Neural-network predictions for known or invented materials (not first-principles results):

an ML model of a learned potential gives Si–Te glass (22 at.% Si and 78 at.% Te) a density of 4.74 g/cm3. an ML model of a learned potential gives Ga–Ge–Se–S glass (10 at.% Ga, 31 at.% Ge, 4 at.% Se and 55 at.% S) a density of 3.31 g/cm3. an ML model of a learned potential predicts that amorphous Mg78La20Si2 oxide has a density of 3.94 g/cm3. an ML model of a learned potential predicts that SiLaScO$_x$ glass (Si:La:Sc = 53:32:15) has a density of 3.97 g/cm3.